Calculated results with some random noise added

Task: estimate the approximate HSE06 result for the +1 state of Cr on interstitial sites in rock-salt MgO (unpaired electrons: 5).
Answer: long-range migration barrier (in all three dimensions) 0.23 eV

Task: estimate the approximate HSE06 result for a complex of Y in place of one Zr atom and a H_i interstitial in monoclinic ZrO2.
Answer: binding energy (positive if they attract) (Y_Zr(0) + H_i(+1) → Y_Zr–H_i(+1)) -0.24 eV

Q: What does approximate HSE06 give for Hf in place of one Al atom next to O in place of one N atom in wurtzite AlN?
A: The +2/+1 thermodynamic level below the CBM is 1.43 eV.

Task: estimate the approximate HSE06 result for Al substituting for Zn in the first coordination shell of Ag at a site normally held by Zn in wurtzite ZnO.
Answer: complex binding energy, Ag_Zn(-1) + Al_Zn(+1) → Ag_Zn–Al_Zn(0) 0.64 eV

Task: estimate the approximate HSE06 result for Al on B's site next to a vacancy of B in bulk hexagonal BN (remark: Al_B–v_B(0) has rearranged away from the named sites; v_B can rearrange into a lower defect).
Answer: binding energy (attraction positive) for Al_B(0) + v_B(0) → Al_B–v_B(0) 2.76 eV

Task: estimate the approximate HSE06 result for a complex of Ge at an Al site and Mg replacing an Al atom in α-Al2O3 (R-3c).
Answer: ε(0/-2) referenced to the valence band edge 6.35 eV

Task: estimate the approximate HSE06 result for the S_O-O_i pair in monoclinic HfO2 (remark: S_O–O_i(0) has rearranged away from the named sites).
Answer: binding energy (positive if they attract) (S_O(0) + O_i(0) → S_O–O_i(0)) 1.6 eV

Q: What does approximate HSE06 give for the V_Hf-H_i pair in HfSiO4 (I41/amd) (remark: the host may rearrange around v_Hf–H_i(+1))?
A: The transition level above valence band (+1/-1) is 1.6 eV.

Q: What does approximate HSE06 give for a single N interstitial and As at a site normally held by N on neighbouring sites in wurtzite GaN?
A: The ε(+1/0) referenced to the valence band edge is 2.32 eV.

Task: estimate the approximate HSE06 result for interstitial H beside a missing Ge atom in SiGe, ordered as zinc blende (the real alloy is random) (remark: v_Ge–H_i(0) can rearrange into a lower defect; v_Ge(-1) can rearrange into a lower defect).
Answer: binding energy of the 0 complex 2.17 eV

Task: estimate the approximate HSE06 result for a single Pt atom replacing Si immediately neighbouring the N_Si substitutional defect in silicon (remark: N_Si–Pt_Si(-1) has rearranged away from the named sites).
Answer: fixed-charge binding energy (q = -1) 1.64 eV

Q: What does approximate r2SCAN give for Ta(i) in charge state +2 in zinc-blende GaSb (unpaired electrons: 3) (remark: The search reached its limit of time before it had tried every likely hop, so a lower path is likelier than usual; The lowest form's or the saddle's largest moves, in the smaller cell and then in HSE06, add up to over 0.8 Å, so HSE06's value is less sure)?
A: The long-range migration barrier (in all three dimensions) is 1.16 eV.

Q: What does approximate HSE06 give for substitutional Mg on the C site adjacent to one As atom in place of a host C atom in diamond (C)?
A: The binding energy associated with As_C(+1) + Mg_C(-1) → As_C–Mg_C(0) is 2.26 eV.

Q: What does approximate HSE06 give for nitrogen at a phosphorus site beside cadmium replacing an indium atom in zinc-blende InP?
A: The binding energy with pair and constituents neutral is 0.02 eV.

Q: What does approximate HSE06 give for a single Ge atom replacing Si and Si occupying one N site on neighbouring sites in β-Si3N4 (remark: Ge_Si–Si_N(+1) can rearrange into a lower defect; the host may rearrange around Ge_Si–Si_N(+1); Ge_Si–Si_N can rearrange into a lower defect)?
A: The distance of the +2/+1 level below the conduction band is 4.07 eV.

Task: estimate the approximate HSE06 result for Ga on Si's site next to N on O's site in quartz (SiO2) (P3221).
Answer: binding energy for Ga_Si(0) + N_O(0) → Ga_Si–N_O(0) 1.57 eV

Task: estimate the approximate HSE06 result for Zr on interstitial sites with charge +4 in LaAlO3 (rhombohedral) (remark: In r2SCAN a form with the displaced host atom further from the guest, or the host further rearranged, lies up to 0.5 eV below the lowest compact form).
Answer: hopping barrier for long-range diffusion (in all three dimensions) 3.52 eV

Task: estimate the approximate HSE06 result for Zn in place of one Ga atom in monoclinic Ga2O3.
Answer: 0/-1 level relative to the VBM 1 eV

Task: estimate the approximate HSE06 result for the Sn_In-V_Ga complex in In0.5Ga0.5As, with In and Ga in alternate (001) planes (the real alloy is mostly random) (remark: Sn_In–v_Ga can rearrange into a lower defect; v_Ga can rearrange into a lower defect).
Answer: neutral-state association energy 0.9 eV

Task: estimate the approximate HSE06 result for Ti at a site normally held by Hf directly beside Sc substituting for Hf in HfZrO4 (Pc) (an ordered alloy).
Answer: energy of the 0/-1 transition above the valence band top 0.53 eV

Q: What does approximate HSE06 give for S on C's site next to interstitial F in 4H-SiC?
A: The pair binding energy (S_C(0) + F_i(-1) → S_C–F_i(-1)) is 0.66 eV.

Task: estimate the approximate HSE06 result for a Sc vacancy in cubic Sc2O3 (Ia-3).
Answer: thermodynamic charge transition level (0/-3) from the valence band 1.76 eV

Q: What does approximate HSE06 give for a single H interstitial directly beside Ga on the As sublattice in zinc-blende GaAs?
A: The binding energy of the -1 complex is 1.62 eV.

Q: What does approximate HSE06 give for Sn in interstitial configuration, q = +4 in anatase TiO2 (remark: In r2SCAN a form with the displaced host atom further from the guest, or the host further rearranged, lies up to 0.2 eV below the lowest compact form)?
A: The energy barrier for diffusion (excluding formation) (in all three dimensions) is 1.72 eV.

Q: What does approximate HSE06 give for Zr on La's site next to a vacancy of La in hexagonal La2O3?
A: The -2/-3 thermodynamic level (from VBM) is 4.89 eV.

Q: What does approximate r2SCAN give for Al_Ta + V_Ta complex in TaN (WC-type) (remark: 2 of the search's elastic bands or relaxations gave no result, which could hide a lower path)?
A: The rate-limiting migration barrier (within the (0 0 1) plane) is 3.22 eV.

Task: estimate the approximate HSE06 result for a nearest-neighbor pair of an extra, interstitial H atom and substitutional B on the Be sublattice in wurtzite BeO.
Answer: E_C − ε(+2/0) 5.38 eV

Task: estimate the approximate HSE06 result for As substituting for Ge paired with Sb at a Ge site in diamond-cubic Ge.
Answer: defect-pair binding energy for As_Ge(+1) + Sb_Ge(+1) + 2 e⁻ → As_Ge–Sb_Ge(0) 0.07 eV

Q: What does approximate r2SCAN give for H atom at an interstitial site in NiSi2 (fluorite-type) (remark: The final single points moved r2SCAN's barrier by +0.24 eV, so it depends on the k-points, or on which electronic state a run finds)?
A: The migration barrier (in all three dimensions) is 0.48 eV.

Q: What does approximate r2SCAN give for interstitial Cu atoms with charge +2 in ZrSiO4 (zircon-type, unpaired electrons: 1)?
A: The long-range migration barrier (along [0 0 1]) is 0.28 eV.

Q: What does approximate HSE06 give for Li on the Zn sublattice paired with Li at a site normally held by Zn at nearest-neighbour distance in InGaZnO4 (P2/m) (an ordered alloy) (remark: the host may rearrange around Li_Zn–Li_Zn(0))?
A: The E_B (neutral) is 0.63 eV.

Q: What does approximate HSE06 give for P substituting for Ge beside Hf in place of one Ge atom in quartz-type GeO2?
A: The binding energy associated with Hf_Ge(0) + P_Ge(+1) → Hf_Ge–P_Ge(+1) is 0.34 eV.